# Values estimated by a neural network for materials that may not exist (not simulated directly)

[ML-r2SCAN] triclinic Rb₂Ge₄O₉ (P1̄, triclinic), (0 1 1) facet: ionization potential (IP) = 5.54 eV
[ML-r2SCAN] Ni2B on Ga2AsSb(110): interfacial energy per unit area (γ_int) = 0.99 J m-2
[ML-r2SCAN+rVV10] rhombohedral antimony (R3̄m, rhombohedral), In as a dilute alloying solute: solution energy relative to the elemental solute = 0.12 eV
[ML-r2SCAN] monoclinic AlZn₂Au₅ (Cm, monoclinic): estimated E_gap = 0.00 eV
[ML-r2SCAN] hexagonal Cu₃Zr₂Ge (P6₃/mmc, hexagonal), (0001) facet: adsorption energy E_ads of H at the r2SCAN level = -0.67 eV
[ML-r2SCAN+rVV10] Ta₀.₆₆La₀.₃₄Ox glass (remark: a learned potential made the glass): E_form = -3.32 eV per atom
[ML-r2SCAN+rVV10] RuAl(110) on an OsB₂(110) (ruthenium diboride structure) substrate (remark: this method failed a lab check): W_sep = 4.29 J m-2
[ML-r2SCAN with HSE06's shift] Ta₀.₇₁Si₀.₂₉Ox glass (remark: a learned potential made the glass; this method failed a lab check): estimated Tauc optical gap = 4.88 eV